# Machine-learning estimates (not simulated directly)

At the ML-r2SCAN level, the V$_5$Si$_3$/InAs (100) interface shows an interface energy of 1.27 J/m². According to ML-r2SCAN, the Zr$_3$Si$_2$/F-terminated diamond (100) interface has an interface energy of -2.07 J/m². At the ML-r2SCAN level, the ZrC/Ga$_2$AsP (110) interface shows an interface energy of 0.39 J/m². At the ML-r2SCAN level, the HfGe$_2$/ZnSe (110) interface shows an interface energy of 0.24 J/m². At the ML-r2SCAN level, the PtPb$_4$/Si (100) interface shows an interface energy of 0.62 J/m². According to ML-r2SCAN, the LuSi/Ga$_2$AsSb (001) interface has an interface energy of 0.05 J/m². According to ML-r2SCAN, the Rh$_2$Si/N-terminated diamond (110) interface has an interface energy of 5.07 J/m². According to ML-r2SCAN, the TaC/Cd$_2$SeTe (001) interface has an interface energy of 1.10 J/m².